These calculated values have been blurred a little, so none is exact.

In the case of Pt3Sn(111) deposited on tantalum hemicarbide (01−11) (anti-CdI2 type) (remark: this method failed its lab check), the ideal work of separation (W_sep) from approximate r2SCAN+rVV10 is about 3.9 J/m2.
In the case of cubic indium arsenide (110) on top of orthorhombic zinc orthostannate (010) [spinel (110)], the separation work from approximate r2SCAN+rVV10 is 1.7 J/m2.
The approximate r2SCAN+rVV10 data give the separation work for orthorhombic CaNb2O4(010) on top of rhombohedral lithium cobalt oxide (0001) as about 2.3 J/m2.
The predicted separation work for Pnma SrHfO3(001) on P-4m2 Ga2AsP(100) [zincblende (110)], using approximate r2SCAN+rVV10, is 1.08 J/m2.
We report the approximate r2SCAN+rVV10 separation work for CsCl-type TiTc(100) on top of cubic yttrium dititanate (100) (remark: this method failed a lab check: work of separation) as 1.8 J/m2.
